Estimated by a model fitted to DFT

compound; functional; remark; result
orthorhombic Rb2PtS2(001)/tetragonal ZrO2(100); surrogate r2SCAN+rVV10; -; interface separation energy 0.4 J/m^2
cubic CuS2(100)/cubic YZn(100); surrogate r2SCAN+rVV10; -; interface separation energy 5 J/m^2
cubic Co(111)/orthorhombic InGaN2(010) [wurtzite (10-10)]; surrogate r2SCAN+rVV10; this method failed a lab check: work of separation; interface separation energy 2.4 J/m^2
P63/mmc AuSn(0001) on Cmcm TlI(001); surrogate r2SCAN+rVV10; this method failed a lab check: work of separation; interface separation energy 0.7 J/m^2
cubic Pt(100)/orthorhombic PtO2(010); surrogate r2SCAN+rVV10; this method failed a lab check: work of separation; interface separation energy 2.6 J/m^2
tetragonal BaO2(001)/cubic Rb2O(110); surrogate r2SCAN+rVV10; -; interface separation energy 0.5 J/m^2
Tl(0001)/TaB(111) interface; surrogate r2SCAN+rVV10; this method has passed no lab check, and failed one on pairs that react; work of interfacial separation per unit area 1.7 J/m^2
Ir(001)/B-terminated AlB2(0001) interface; surrogate r2SCAN+rVV10; this method has passed no lab check, and failed one on pairs that react; work of interfacial separation per unit area 4.6 J/m^2
cubic VTc(111)/cubic NbN(100); surrogate r2SCAN+rVV10; -; interface separation energy 3.2 J/m^2
Pm-3m HfRu(110) on Pm-3m NiAl(110); surrogate r2SCAN+rVV10; -; interface separation energy 4 J/m^2
P-3m1 AgScSe2(10-12) on I-4 BPO4(100); surrogate r2SCAN+rVV10; -; interface separation energy 0.3 J/m^2
rhombohedral Zr3O(0001)/orthorhombic Mg2PN3(100); surrogate r2SCAN+rVV10; this method failed a lab check: work of separation; interface separation energy 1.9 J/m^2
orthorhombic ScGe(111)/tetragonal SrMoO4(101); surrogate r2SCAN+rVV10; this method failed a lab check: work of separation; interface separation energy 0.7 J/m^2
tetragonal YSi2(001)/orthorhombic Sr2Sn(001); surrogate r2SCAN+rVV10; this method failed a lab check: work of separation; interface separation energy 1.2 J/m^2
tetragonal In(001)/cubic CdSe(100); surrogate r2SCAN+rVV10; this method failed a lab check: work of separation; interface separation energy 0.7 J/m^2
monoclinic MoO2(10-1)/rhombohedral Cr2O3(0001); surrogate r2SCAN+rVV10; this method failed a lab check: work of separation; interface separation energy 1 J/m^2
tetragonal Sr3Ti2O7(001)/cubic SrSe(100); surrogate r2SCAN+rVV10; -; interface separation energy 0.5 J/m^2
Os(0001)/ZnF2(110) interface; surrogate r2SCAN+rVV10; this method failed a lab check: a work of adhesion's change between two substrates; work of interfacial separation per unit area 0.8 J/m^2
cubic AgBr(100)/tetragonal CuAlSe2(110); surrogate r2SCAN+rVV10; -; interface separation energy 0.6 J/m^2
orthorhombic TiGe2(001)/cubic SrS(100); surrogate r2SCAN+rVV10; this method failed a lab check: work of separation; interface separation energy 0.8 J/m^2
P63/mmc Ti2InN(0001) on P63/mmc ScTe(10-10); surrogate r2SCAN+rVV10; -; interface separation energy 1.5 J/m^2
tetragonal Cr5B3(101)/cubic GaP(100); surrogate r2SCAN+rVV10; this method failed a lab check: work of separation; interface separation energy 3.7 J/m^2
tetragonal In(001)/tetragonal MgF2(100); surrogate r2SCAN+rVV10; this method failed a lab check: work of separation; interface separation energy 0.2 J/m^2
tetragonal Nb5Ge3(110)/tetragonal CdZnTe2(100) [zincblende (110)]; surrogate r2SCAN+rVV10; this method failed a lab check: work of separation; interface separation energy 1.9 J/m^2
monoclinic TaTe2(20-1)/cubic DyNiSb(110); surrogate r2SCAN+rVV10; this method failed a lab check: work of separation; interface separation energy 1 J/m^2
cubic Co2MnSn(111)/tetragonal MoO2(100); surrogate r2SCAN+rVV10; -; interface separation energy 2.3 J/m^2
tetragonal AgAlTe2(101)/tetragonal MgSb2O6(001); surrogate r2SCAN+rVV10; -; interface separation energy 1.6 J/m^2
orthorhombic PdGe(101)/cubic Ir3Ge7(100); surrogate r2SCAN+rVV10; -; interface separation energy 1.9 J/m^2
cubic YPd3(111)/cubic TmTl(110); surrogate r2SCAN+rVV10; -; interface separation energy 2.7 J/m^2
cubic Ir(111)/cubic ScRh3(110); surrogate r2SCAN+rVV10; -; interface separation energy 4.4 J/m^2
hexagonal Cd(10-10)/tetragonal Cu2CdSiTe4(103); surrogate r2SCAN+rVV10; this method failed a lab check: work of separation; interface separation energy 0.7 J/m^2
hexagonal WC(11-20)/cubic SrTl(111); surrogate r2SCAN+rVV10; -; interface separation energy 2.5 J/m^2